Surrogate-model predictions

* LaInO₃(100)/monoclinic HfO₂(10-1) interface: ML-estimated r²SCAN+rVV10 work of separation 1.64 J/m²
* P63/mcm Sc5Ge3(0001) on P4/mmm K2PdCl4(100): ML-estimated r²SCAN+rVV10 (remark: this method failed a lab check: work of separation) work of separation 1.59 J/m²
* Pm-3m Pd3Sn(100) on Fd-3m LaMg2(100): ML-estimated r²SCAN+rVV10 work of separation 3.36 J/m²
* F-43m ZnSe(111)B on P-3m1 Ge2As2Te5(0001): ML-estimated r²SCAN+rVV10 work of separation 0.41 J/m²